Output of a DFT surrogate for possibly hypothetical materials (not calculations).

| Compound | Method | Remark | Hole barrier from the first layer into the second [eV] |
|---|---|---|---|
| Ga$_{0.75}$In$_{0.25}$As/Zn$_{0.4375}$Cd$_{0.1875}$Mg$_{0.375}$Se heterojunction on a (001) Zn$_{0.375}$Cd$_{0.625}$Se substrate | ML-HSE06+SOC | this method failed a lab check | 1.2 |